Surrogate-model predictions

| Formula | Space group | Case | Theory | E_bind (Fermi energy at mid-gap, > 0 is attractive) [eV] |
|---|---|---|---|---|
| monoclinic HfO2 | P21/c | B on Hf's site next to interstitial Li | ML-predicted HSE06 hybrid DFT | 1.53 |